Approximate values from a learned model for real and hypothetical materials (not calculations):

orthorhombic Au3Mo4CoAl8 (Cmcm)
functional: ML-DFT-r2SCAN
bulk resistivity at room temperature: 28 uOhm cm

Co2WRu (Fm-3m)
functional: ML-DFT-r2SCAN
bulk resistivity at room temperature: 21 uOhm cm

Ni7InS16 (R-3)
functional: ML-DFT-r2SCAN
bulk resistivity at room temperature: 81 uOhm cm

tetragonal Sc5SiTe4 (I4/m)
functional: ML-PBEsol with spin–orbit coupling
bulk resistivity at room temperature: 36 uOhm cm